compound, space group, theory, result
RbBi(WO4)2, R-3, ML-r²SCAN shifted to the HSE06 gap, predicted onset above band gap 0.11 eV
RhAlTl, Pnma, ML-r²SCAN, mean interband ε2 from 800 to 2500 nm 28
rhombohedral NaS2Sb, R3, ML-DD-r²SCANH with spin-orbit coupling, excess of the least direct gap over the band gap by DD-r2SCANH 0.03 eV
orthorhombic Ga2Mg2Y3, Cmmm, ML-r²SCAN, reflectance (550 nm) 54 %